- strontium metaniobate (010) (P2_1/c)/rubidium hexachlorotellurate (110) (Fm-3m): ML-r²SCAN+rVV10 with HSE06 band edges VBM of the film relative to the substrate -0.5 eV
- Mo(110) on Si-ended La2SiO5(010) (X1 oxyorthosilicate structure): ML-r²SCAN+rVV10 (remark: this method failed a lab check) work of separation (WoS) 1.3 J/m2
- CuZn(110)–nickel monosilicide (111) (MnP structure) interface: ML-r²SCAN+rVV10 (remark: this method failed a lab check) work of separation (WoS) 2.8 J/m2
- a-Si0.43Al0.4Ta0.17O1.89: ML-HSE06 (remark: a learned potential made the glass) predicted bandgap with tail states 5.1 eV
- NaTa0.25Sb0.75O3/Ba0.5Sr0.5TiO3 heterojunction, (001) orientation, at the in-plane lattice constant of LaScO3: an ML model of a dielectric-dependent hybrid + spin-orbit coupling (remark: this method failed a lab check) CBM of the second layer relative to the first layer 0.5 eV
- β-(Al0.625Ga0.375)2O3/β-(Al0.375Ga0.625)2O3 heterojunction, (010) orientation, at the in-plane lattice constant of β-Al0.75In0.25GaO3: an ML model of a dielectric-dependent hybrid + spin-orbit coupling (remark: this method failed a lab check) VBM of the first layer relative to the second layer -0.1 eV
- Ge4 Pt3 Sr2 V1 [P-4m2, tetragonal]: ML-r²SCAN G 39 GPa
- Al6 Au4 Bi2 Ca3 La1(110) [Cmcm, orthorhombic]: ML-r²SCAN vacuum work function 3.7 eV
- Fe0.69Al0.31 metallic glass: ML-r²SCAN (remark: a learned potential made the glass) energy of formation from the elements -0.1 eV atom⁻¹
- amorphous silicon phosphorus oxynitride (P/(Si+P) = 0.31, N/(N+O) = 0.6): ML-r²SCAN+rVV10 (remark: a learned potential made the glass) Young modulus 169 GPa
- amorphous Ca60Ti30La10: ML-r²SCAN (remark: a learned potential made the glass) dens. 2.5 g/cm^3
- B2 O4 Sn1(20-3) [C2/c, monoclinic], from the bulk band edges: ML-HSE06 ionization potential (IP) 6.4 eV